Formula & Space group & Functional & Unscreened plasma energy of free electrons [eV] \\
\hline
Ca4CoAu2 & R-3m & ML-DFT-r2SCAN & 2.41 \\
PtAu3H & P4mm & ML-DFT-r2SCAN & 7.27 \\
HfTi2PdN & C2221 & ML-DFT-r2SCAN & 2.90 \\
Th2V3Te4S6 & Cmmm & ML-r2SCAN+rVV10 & 1.50 \\
YFe2Ru3 & P6/mmm & ML-DFT-r2SCAN & 4.21 \\
CaAgInSn2 & I-4m2 & ML-DFT-r2SCAN & 3.49 \\
Al3Zn7Cu15PPt5 & Pbam & ML-DFT-r2SCAN & 5.17 \\
Ni4Ag & I4/m & ML-DFT-r2SCAN & 5.84 \\
Mg6ZnGe & P-6m2 & ML-DFT-r2SCAN & 5.41 \\
Ni2Ru2Ir5 & P-1 & ML-DFT-r2SCAN & 4.67 \\
Tb5GeTe4 & I4/m & ML-r2SCAN+rVV10 & 4.19 \\
Zr6W5Ga & Immm & ML-DFT-r2SCAN & 4.30 \\